Estimates, from a fitted model

ML-estimated compression modulus [GPa]
Mo3Sb6.2Te0.8 = 110
CoGa2 = 130
PbLiF3 = 58
Ca2NiGe2Se7 = 42
Zr5Ge2.7Ru0.3 = 120
Nb3Sn0.855Tl0.045 = 160
V0.54Mo0.46 = 220
IrO1.9Se0.1 = 270
Ce5Co3Cl = 44
Ca2.47Er1.53Bi3 = 45
CrFePd = 150
CaBi2Ga2O7 [I4/mmm] = 78
BaBe2P2 = 66
MnAsNi [#189] = 100
K2Cu7Ca0.01Se3.99Cl4O14 = 36
LaTiPO6 = 110